These calculated values have been blurred a little, so none is exact.

Estimated segregation energy (from the interior of Al0.25Ga0.75N) for F as an interstitial at the interface of Al0.25Ga0.75N on GaN(0001) (2.85×10¹⁴ per cm²) (approximate r2SCAN): about -0.1 eV.
[approximate HSE06] The transition level below conduction band (-2/-3) for Ga(Zr)–V(O) in monoclinic ZrO2 is -0.06 eV.
Approximate r2SCAN+rVV10 with HSE06 band edges puts the hole barrier from the lower sheet into the upper for CdI2 on GaS (remark: this method failed a lab check: barrier for holes) at -0.1 eV.
Property: work of separation; system: a Co2AlSi2(01-11) [P-3m1]/Si3Ge(112) [P-4m2] [diamond structure (110)] junction (remark: this method failed a lab check: work of separation); approximate r2SCAN+rVV10 value: about 2.61 J/m².
If approximate HSE06 is used for Cl on O's site next to Li on Ga's site in β-Ga2O3 (C2/m), the resulting transition level below conduction band (0/-1) is about 3.2 eV.
For a system consisting of a Sr3P4(110) [Fdd2]/calcium zirconate (010) [Pnma] junction, the approximate r2SCAN+rVV10 with HSE06 band edges valence offset (film less substrate) is about 3.35 eV.
If approximate r2SCAN is used for AlN on (0001) GaN with Se substitution for N at the interface (sheet concentration of 2.85×10¹⁴ atoms/cm²), the resulting segregation energy (from the interior of AlN) is about -0.85 eV.
